Calculated results with some random noise added

[approximate HSE06] monoclinic zirconium(IV) oxide, Vac_O defect: (0/-) level's depth below the conduction band minimum = 0.04 eV